Crystal & Functional & Remark & n-SBH [eV] \\
\hline
single-layer h-BN/TiN(110) & ML-r²SCAN+rVV10 with HSE06 band edges & this method failed a lab check & 1.42 \\
single-layer MoS₂/RhTe₂ & ML-r²SCAN+rVV10 with HSE06 band edges & this method failed a lab check & 0.81 \\
single-layer WS₂/Ca₂N & ML-r²SCAN+rVV10 with HSE06 band edges & this method failed a lab check & 0.42 \\
single-layer ZrNCl/Cd(0001) & ML-r²SCAN+rVV10 with HSE06 band edges & this method failed a lab check & 0.12 \\
single-layer PtTe₂/Pt₃Sn(111) & ML-r²SCAN+rVV10 with HSE06 band edges & this method failed a lab check & 0.86 \\
monolayer MoSSe (S side down) on Ti(0001) & ML-r²SCAN+rVV10 with HSE06 band edges & this method failed a lab check & 0.80 \\
single-layer HfS₂/Sc(101̄0) & ML-r²SCAN+rVV10 with HSE06 band edges & this method failed a lab check & 0.46 \\
single-layer α-In₂Se₃ (octahedral In down)/Al(110) & ML-r²SCAN+rVV10 with HSE06 band edges & this method failed a lab check & -0.34 \\
single-layer GeS/Mg(101̄0) & ML-r²SCAN+rVV10 with HSE06 band edges & this method failed a lab check & 0.61 \\
monolayer GaSe on 1T-TaS2 & ML-r²SCAN+rVV10 with HSE06 band edges & this method failed a lab check & 1.79 \\
single-layer Sb₂Te₃/NiAl(110) & ML-r²SCAN+rVV10 with HSE06 band edges & this method failed a lab check & -0.26 \\
single-layer antimonene/Zn(0001) & ML-r²SCAN+rVV10 with HSE06 band edges & this method failed a lab check & 0.71 \\
single-layer WSe₂/NiSi₂(110) & ML-r²SCAN+rVV10 with HSE06 band edges & this method failed a lab check & 1.22 \\
single-layer PtSe₂/IrTe₂ & ML-r²SCAN+rVV10 with HSE06 band edges & this method failed a lab check & 0.81 \\
monolayer SnO on graphite & ML-r²SCAN+rVV10 with HSE06 band edges & this method failed a lab check & 2.38 \\
single-layer Bi₂Te₃/ZrC(100) & ML-r²SCAN+rVV10 with HSE06 band edges & this method failed a lab check & -0.75 \\
single-layer WS₂/Y(101̄0) & ML-r²SCAN+rVV10 with HSE06 band edges & this method failed a lab check & 0.64 \\
monolayer PbI2 on Ru(10-10) & ML-r²SCAN+rVV10 with HSE06 band edges & this method failed a lab check & 0.20 \\
monolayer SnO on Sb(0001) & ML-r²SCAN+rVV10 with HSE06 band edges & this method failed a lab check & 1.86 \\
single-layer PtS₂/NbS₂ & ML-r²SCAN+rVV10 with HSE06 band edges & this method failed a lab check & 1.78 \\
monolayer ZrS2 on Sb(01-12) & ML-r²SCAN+rVV10 with HSE06 band edges & this method failed a lab check & 0.27 \\
single-layer PtSe₂/Rh(111) & ML-r²SCAN+rVV10 with HSE06 band edges & this method failed a lab check & 1.17 \\
single-layer WSSe (S side down)/Sn(101) & ML-r²SCAN+rVV10 with HSE06 band edges & this method failed a lab check & 0.53 \\
monolayer ZrSe3 on PdTe2 & ML-r²SCAN+rVV10 with HSE06 band edges & this method failed a lab check & 0.41 \\